Surrogate-model predictions for real and hypothetical materials

When Ta1 Ti3 [No. 71] is calculated with ML-r2SCAN, the room-temperature resistivity is 61 μΩ·cm. When Cu3 Mn1 P3 [No. 190] is calculated with ML-r2SCAN, the predicted band gap is 0.00 eV. We ran ML-r2SCAN on the (100) surface of ScZrO3F [P21/c] and found that its E<sub>vac</sub> − E<sub>VBM</sub> is 7.36 eV. We ran ML-r2SCAN on glassy ZrHfSiInO<sub>x</sub> (Zr:Hf:Si:In = 30:25:24:21) (remark: a learned potential made the glass) and found that its static k value is 15.0. We ran ML-r2SCAN on Ni1 Ru1 Ti4 [No. 123] and found that its predicted band gap is 0.00 eV. When amorphous Al29La27Hf26Ta18 oxide is calculated with ML-r2SCAN+rVV10 (remark: a learned potential made the glass), the tensile modulus is 111 GPa. We ran ML-r2SCAN+rVV10 on glassy LaYHfKO<sub>x</sub> (La:Y:Hf:K = 42:33:16:9) (remark: a learned potential made the glass) and found that its per-atom formation energy is -3.67 eV atom⁻¹. When Sc<sub>2</sub>O<sub>2</sub>S (0001)/ZrCoBi (110) is calculated with ML-r2SCAN+rVV10 with HSE06 band edges, the VBO (film − the substrate) is -1.76 eV.